ML estimates (not first-principles results)

SrHgSe2 (R-3m)
functional: ML-HSE06+D3
bandgap calculated with spin–orbit coupling (SOC): 2.38 eV